Values estimated by a neural network for materials that may not exist (not calculations)

| formula | space group | theory | remark | result |
|---|---|---|---|---|
| BaSrAuGa | P2$_{1}$, No. 4 | ML-r2SCAN+rVV10 | without LO-TO splitting | highest Γ-point phonon frequency 164 1/cm |
| BaThAl | R-3m, No. 166 | ML-r2SCAN | without LO-TO splitting | highest Γ-point phonon frequency 229 1/cm |
| TiAlIn$_{3}$S$_{8}$ | Pm, No. 6 | ML-r2SCAN and r2SCAN+rVV10 | - | high-frequency dielectric constant ε$_{∞}$ 6.98 |
| junction between Si$_{1-x}$Ge$_{x}$ (x = 0.1875) and Si (substrate: Ge(001)) | - | ML-HSE06 + spin-orbit coupling | this method failed a lab check | E$_{v}$(first layer) - E$_{v}$(second layer) 0.08 eV |
| SiGe$_{3}$P$_{13}$Pd$_{4}$ | R3, No. 146 | ML-HSE06 | - | estimated band gap 0.00 eV |
| (0 0 1)-oriented CaCuBi$_{2}$ surface | P4/nmm, No. 129 | ML-r2SCAN | - | r²SCAN adsorption energy of O -0.39 eV |
| amorphous SiSrON (24.7 at.% Si, 17.9 at.% Sr, 37.9 at.% O and 19.5 at.% N) | - | ML-r2SCAN | a learned potential made the glass | energy of formation (E$_{form}$) -2.45 eV/atom |
| TaNi$_{2}$/SiGe(110) stack | - | ML-r2SCAN | - | interface energy E$_{int}$ 0.44 J m-2 |
| ZrB$_{2}$(11-20) [P6/mmm]/BaAu$_{2}$P$_{4}$(001) [Fddd] stack | - | ML-r2SCAN+rVV10 with HSE06 band edges | this method failed a lab check | electron barrier height 0.39 eV |
| NiZnV$_{2}$O$_{7}$ | C2, No. 5 | ML-r2SCAN | without LO-TO splitting | highest Γ-point phonon frequency 939 1/cm |
| TaSn$_{2}$BiSF$_{10}$ | C2/m, No. 12 | ML-r2SCAN+rVV10 | without LO-TO splitting | highest Γ-point phonon frequency 665 1/cm |
| Rb2Si6B2SbP7 | P-1 | ML-r2SCAN and r2SCAN+rVV10 | - | ε(0) 9.4 |
| junction between AgNbO$_{3}$ and SrZr$_{x}$Hf$_{1-x}$O$_{3}$ (x = 0.75) (substrate: BaSnO$_{3}$(001)) | - | an ML model of a dielectric-dependent hybrid + spin-orbit coupling | this method failed a lab check | E$_{v}$(first layer) - E$_{v}$(second layer) 1.17 eV |
| BaNa$_{2}$SrCd$_{3}$S$_{8}$ | P1, No. 1 | ML-r2SCAN+rVV10 | - | conduction-band effective mass 0.53 m₀ |
| Mg8SeS3O4 | P-1 | ML-HSE06, on the structure from r2SCAN | - | ε$_{∞}$ (HSE06) 4.21 |
| amorphous Se-Si-S-Ga (11 at.% Si, 8 at.% S and 3 at.% Ga, balance Se) | - | ML-HSE06 | a learned potential made the glass | estimated energy gap excluding band tails 2.29 eV |
| Mg$_{5}$Au$_{2}$Sn$_{2}$ | Cmce, No. 64 | ML-r2SCAN | - | ΔE$_{f}$ -0.33 eV/atom |
| Ir(111) on BeO(10−10) (wurtzite structure) | - | ML-r2SCAN+rVV10 with HSE06 band edges | - | electron barrier height 5.95 eV |
| DyYGaAlO$_{6}$ | P-1, No. 2 | ML-r2SCAN | - | ε(0) 17.4 |
| amorphous lanthanum titanium silicon oxide (Ti/(La+Ti+Si) = 0.14, Si/(La+Ti+Si) = 0.14) | - | an ML model of a learned potential | - | mass density (ρ) 5.50 g cm⁻³ |
| LaScO$_{3}$(100) covered by Ru(0001) | - | ML-r2SCAN+rVV10 with HSE06 band edges | - | electron barrier height 2.36 eV |
| Li$_{2}$Zr$_{7}$NiMo$_{3}$S$_{13}$ | P-3m1, No. 164 | ML-HSE06 | - | estimated band gap 0.00 eV |
| I-42d CuAlTe2(001) on P4/mmm FePt(001) | - | ML-r2SCAN+rVV10 | this method failed a lab check | interface separation energy 2.50 J m-2 |
| Ca(100) [Fm-3m] on CdSnP$_{2}$(100) [I-42d] | - | ML-r2SCAN+rVV10 | this method failed a lab check | interface separation energy 2.48 J m-2 |
| LaZn$_{8}$Al$_{4}$ | I4/mmm, No. 139 | ML-r2SCAN | - | Drude plasma frequency 5.30 eV |
| amorphous Nb-H (6 at.% H, balance Nb, 3.534 g/cm3) | - | ML-r2SCAN+rVV10 | a learned potential made the glass | Young's modulus 287 GPa |
| AgMg$_{2}$InSe$_{4}$ | I-42m, No. 121 | ML-r2SCAN+rVV10 | - | hole effective mass 1.32 m₀ |
| Ir(111) on Sn-ended Zr2SnC(0001) (211 MAX structure) | - | ML-r2SCAN+rVV10 | this method failed a lab check | work of interfacial separation per unit area 3.62 J m-2 |
| In0.375Ga0.625As/In0.75Al0.25P on GaAs(001) | - | ML-HSE06 + spin-orbit coupling | this method failed a lab check | E$_{v}$(first layer) - E$_{v}$(second layer) 0.66 eV |
| VNi | Cmcm | ML-r2SCAN, quasi-harmonic to first order | - | direction-averaged linear expansion coefficient α$_{L}$(300 K) computed with the r2SCAN functional 9.2 ×10⁻⁶ K⁻¹ |
| Y$_{2}$TiO$_{5}$ | C2, No. 5 | ML-r2SCAN | without LO-TO splitting | highest Γ-point phonon frequency 751 1/cm |
| AlPaO$_{4}$ | Pbcn, No. 60 | ML-HSE06 | - | high-frequency dielectric constant ε$_{∞}$ 4.34 |